Approximate values from a learned model for real and hypothetical materials (not simulated directly)

[ML-r2SCAN+U] Ca2Mn6Co3BiO18 (Pc, #7) (remark: without LO-TO splitting): top zone-centre optical mode = 656 cm^-1
[ML-RPBE] YGa2Si2(01-11) slab (P-3m1, #164): DFT-RPBE adsorption energy E_ads of H = -0.19 eV
[ML-r²SCAN] IrP2Se7 (P-1, #2) (remark: without LO-TO splitting): top zone-centre optical mode = 508 cm^-1
[ML-r2SCAN+rVV10] glassy indium-germanium-selenium-sulfur (32 at.% In, 9 at.% Ge, 17 at.% Se and 42 at.% S) (remark: a learned potential made the glass): mass density = 4.62 g/cm^3
[ML-r²SCAN] RhZn (P2_13, #198), Rh–Zn exchange defect, charge: 0: ΔE for site exchange of a nearby atom pair = 0.98 eV
[ML-r²SCAN] HfMn4Sn(110) slab (F-43m, #216): specific surface energy = 1.52 J/m^2
[ML-r²SCAN] crystalline Ti3CdN4/a-HfO2 gate stack (remark: a learned potential made the glass; this method failed a lab check): gate electrode EWF = 3.77 eV
[ML-r²SCAN] melt-quenched amorphous Ta9Si (remark: a learned potential made the glass): mass density = 15.27 g/cm^3
[ML-r2SCAN+rVV10] Pt3Sn(111) on a Si-ended RuSi(111) substrate (remark: this method failed a lab check): interfacial cleavage energy = 3.08 J/m^2
[ML-HSE] Tl8W3O13 (P2, #3): estimated energy band gap = 2.98 eV
[ML-r2SCAN+rVV10] film of Sb2Se3(101) on SiSe2(110) (remark: this method failed a lab check): work of separation (WoS) = 0.13 J/m^2
[ML-r2SCAN with HSE06 band edges] monoclinic cobalt diarsenide, carbon dopant on an arsenic site (C(As)) (remark: further charges may be stable): (+1/0) defect level above the top of the valence band = 0.21 eV